glassy B2O3-doped Al2O3 (19 mol% B2O3) by ML-r2SCAN+rVV10 (remark: a learned potential made the glass) → ΔE_f -3.08 eV per atom
glassy SnO2-In2O3-SiO2-ZnO (molar ratio 50.9:15.6:19.7:13.9) by ML-r2SCAN meta-GGA (remark: a learned potential made the glass) → dielectric constant κ (static) 13.1
YPt4Be (P6/mmm), (0001) surface by ML-r2SCAN meta-GGA → surface energy per unit area 1.58 J/m^2
ErTi2Ir2Rh (Imma), (011) surface by ML-GGA-PBEsol → surface energy per unit area 2.16 J/m^2
(1 1 -1) C14H15N5O6 surface (#7) by ML-r2SCAN+rVV10 → ionization potential (IP) 5.70 eV
SrMoO4(001)–Sr(111) interface by ML-r2SCAN+rVV10 with HSE06 band edges → Schottky barrier Φ_n 0.42 eV
junction between La0.5Bi0.5Ga0.75In0.25O3 and LaGaO3 on NaTaO3(001) by an ML model of a dielectric-dependent hybrid + spin-orbit coupling (remark: this method failed a lab check) → CBO (LaGaO3 relative to La0.5Bi0.5Ga0.75In0.25O3) 0.96 eV
HfScNiZn (#216) by ML-r2SCAN meta-GGA → E_f -0.35 eV per atom
glassy Sb57Si33Se10 by ML-HSE06 hybrid DFT (remark: a learned potential made the glass) → predicted bandgap without tail states 1.38 eV
Ca4AsI5 (#12) by ML-r2SCAN+rVV10 → hole effective mass 0.98 m0
glassy Si0.57W0.43O0.86N1.05 by ML-r2SCAN+rVV10 (remark: a learned potential made the glass) → elastic modulus 136 GPa
InSn2SbTe5 (#36), temperature: 300 by ML-r2SCAN+rVV10 → κ_L (avg., isotopically pure, 300 K, r2SCAN-BTE) 0.63 W/m-K
ReGa2S4 (P-1), temperature: 300 by ML-r2SCAN+rVV10 → κ_L (avg., isotopically pure, 300 K, r2SCAN-BTE) 19.0 W/m-K
hexagonal CuScO2(10-10)/hexagonal ZnO(11-20) heterojunction by ML-r2SCAN+rVV10 with HSE06 band edges → VBO (CuScO2 relative to ZnO) 1.22 eV
Be0.8Zr0.2O1.6/monolayer MoTe2 interface by ML-r2SCAN with hybrid band edges (remark: a learned potential made the glass; this method failed a lab check) → CBO (Be0.8Zr0.2O1.6 relative to MoTe2) 2.21 eV
amorphous Si63Lu28Ge9 oxide by ML-r2SCAN+rVV10 (remark: a learned potential made the glass) → ΔE_f -3.03 eV per atom
Fm-3m ThN(100) on R-3m B6P(10-11) by ML-r2SCAN+rVV10 with HSE06 band edges (remark: this method failed a lab check) → Schottky barrier Φ_n 1.54 eV
hexagonal K3Bi(0001)/cubic Si(110) heterojunction, fit 2 by ML-r2SCAN+rVV10 with HSE06 band edges → VBO (K3Bi relative to Si) 0.23 eV
Rb4Ce3PuSe8 (#166) by ML-r2SCAN+rVV10 → static dielectric constant ε_0 11.7
glassy TiO2-GeO2-Sc2O3 (molar ratio 79.4:17.5:3.1) by an ML model of a learned potential → density 4.17 g/cc
PtGa (P63/mmc), (20-21) surface by ML-r2SCAN meta-GGA → vacuum work function 4.55 eV
In(101) on Pd-ended PdCoO2(0001) (delafossite structure) by ML-r2SCAN+rVV10 (remark: this method failed a lab check) → work of separation W_sep 3.70 J/m^2
(11-21) Sc2SeS surface (#187) by ML-DFT-LDA → surface energy per unit area 1.18 J/m^2
rhombohedral KNdS2(10-14) contacted by cubic YZn(100) by ML-r2SCAN+rVV10 with HSE06 band edges (remark: this method failed a lab check; 4f levels left out) → Schottky barrier Φ_n 0.30 eV